All results below come from a machine-learned surrogate that estimates what the named method would give; none is a calculation or measurement. Some random noise has been added.

Note that the ML-estimated hybrid DFT (HSE06) overall cluster binding energy (all species neutral, positive when more stable than the fully separated parts) for the vacancy-centred Sb2SV cluster in Si-I is about 5.90 eV.
With exchange and correlation described by ML-estimated hybrid DFT (HSE06), the binding energy (positive if they attract) (between neutral defects) for the Ti-Ag pair (TiGe–AgGe) in Ge is 0.3 eV.
Question: For a complex of a tin-for-silicon substitution and a vacant germanium site (Sn_Si–Va_Ge) in zincblende Si0.5Ge0.5 (#216, ordered mixed crystal), what is the binding energy of the complex for neutral defects (positive = bound) in ML-estimated hybrid DFT (HSE06)? Answer: 1.1 eV.
What does ML-estimated hybrid DFT (HSE06) give for the attachment energy (one extra neutral interstitial joining a neutral cluster, positive if bound) of vanadium at an interstitial site attached to a complex of one vacancy and four Si on adjoining lattice sites in diamond-cubic Ge? 4.0 eV.
With exchange and correlation described by ML-estimated hybrid DFT (HSE06), the binding energy (positive if they attract) (between neutral defects) for a complex of interstitial lithium and a substitutional rhenium dopant in Ge is 1.2 eV.
Method: ML-estimated hybrid DFT (HSE06); property: total cluster binding energy; structure: the vacancy-dopant cluster BiIn3V in diamond-cubic Ge (remark: all defects neutral); value: 4.3 eV.
For the complex formed by a substitutional Pd atom and a substitutional Pt atom in silicon, ML-estimated hybrid DFT (HSE06) gives the E$_{bind}$ (positive if bound) for neutral defects as 0.57 eV.
The complex binding energy (energy released on pairing) for neutral defects obtained with ML-estimated hybrid DFT (HSE06) for Fe_Si-Cu_i in elemental silicon (Si) is 1.6 eV.
At the ML-estimated hybrid DFT (HSE06) level, the binding energy of the complex (positive means attraction) for neutral pair from neutral constituents for a substitutional Au impurity at the Ge site neighboring a substitutional B impurity at the Si site in zinc-blende SiGe (F-43m, cubic, ordered alloy structure) is 0.52 eV.
Within the ML-estimated hybrid DFT (HSE06) approximation, the full dissociation energy (cost of separating the cluster into a vacancy and individual dopants, all neutral) for a single MgTe3V defect in Ge takes the value 8.5 eV.
Next is a Li–Co defect pair (LiGe–CoGe) in zinc-blende SiGe (an ordered alloy), where ML-estimated hybrid DFT (HSE06) puts the binding energy (positive if they attract) (between neutral defects) at about 0.9 eV.
In ML-estimated hybrid DFT (HSE06), the neutral-interstitial binding energy associated with the vacancy-dopant cluster TeV in diamond cubic silicon with Ag at an interstitial site attached is 3.90 eV.
For Fe on Si's site next to Nb on Si's site in zinc-blende SiGe (F-43m, an ordered alloy), we find the ML-estimated hybrid DFT (HSE06) pairing energy for neutral defects (positive if bound) to be 1.5 eV.
The ML-estimated hybrid DFT (HSE06) number for the pairing energy (neutral defects, positive = bound) of substitutional silver complexed with substitutional gallium in Si is about 0.52 eV.
The ML-estimated hybrid DFT (HSE06) value of the binding energy of the complex (neutral defects, > 0 is attractive) for As on Si's site next to interstitial Nb in diamond cubic Si (Fd-3m) is 0.7 eV.
With ML-estimated hybrid DFT (HSE06), the complex binding energy for neutral defects (isolated defects minus complex) for the C–F complex (C_Ge–F_Ge) in zinc blende SiGe (an ordered alloy) is about 0.76 eV.
Method: ML-estimated hybrid DFT (HSE06); property: sequential binding energy (energy with which the preformed neutral cluster holds one further neutral interstitial); structure: the Cl interstitial attached to the vacancy-dopant cluster As3V in diamond cubic Si (Fd-3m); value: about 3.2 eV.
In ML-estimated hybrid DFT (HSE06), the binding energy of the added interstitial associated with one Zn atom in an interstitial position held at a dopant-vacancy complex of composition Al4V in α-germanium (remark: all defects neutral) is about 1.9 eV.
